Estimated by a model fitted to DFT

interface between Ti(0001) and LaAlO3(11−20)
functional: ML-estimated r²SCAN+rVV10
remark: this method failed a lab check: a work of adhesion's change between two substrates
interface separation energy: 2.5 J/m²